Machine-learning estimates, not calculations

quartz-type GeO2, nearest-neighbor pair of W on the Ge site and Cl replacing an O atom by ML-predicted HSE06 (remark: shallow levels aren't counted) => (+2/+1) level measured from the valence band maximum 2.37 eV
monoclinic ZrO2, complex of Ga replacing an O atom and a Co interstitial by surrogate HSE06 (remark: shallow levels aren't counted) => thermodynamic +1/0 level above the valence band 3.07 eV
cubic ZnSe, complex of substitutional Sb on the Zn site and the Mg-on-Zn substitution at nearest-neighbour separation by surrogate HSE06 (remark: shallow levels aren't counted) => transition level above valence band (+1/0) 1.94 eV
2H-AlN, Cl_N-P_N pair by ML-estimated HSE06 (remark: shallow levels aren't counted) => thermodynamic charge transition level (+2/0) from the valence band 4.68 eV